amorphous Se55Ta45 oxide by ML-DFT (r2SCAN) (remark: a learned potential made the glass) => estimated gap with tail states 3.20 eV